Machine-learning estimates for materials that may not exist (not calculations)

Compound  Symmetry  Case  Functional  Remark  Electron affinity [eV]
Ba2ScAg5S6(010) surface  C2/m, no. 12  from the bulk band edges  ML-DFT-r2SCAN  -  3.31
NaNdTe2(111) surface  Fd-3m, no. 227  from the bulk band edges  ML-DFT-HSE06  4f levels left out  2.78
KNaTiO3(110) surface  Pna2_1, no. 33  from the bulk band edges  ML-DFT-r2SCAN  -  0.25
Sr2TmInSe5(221) surface  Cmc2_1, no. 36  from the bulk band edges  ML-r2SCAN+rVV10  4f levels left out  3.81
Y5AgS8(110) surface  I-4, no. 82  from the bulk band edges  ML-r2SCAN+rVV10  -  3.55
LaAlO4(011) surface  P2_1/c, no. 14  from the bulk band edges  ML-DFT-HSE06  -  1.33
Ni(IO3)2(100) surface  P2_1/m, no. 11  from the bulk band edges  ML-r2SCAN+rVV10  -  4.22
CuGeSeS  Cm  (001) surface, from the bulk band edges  ML-DFT-HSE06  -  4.44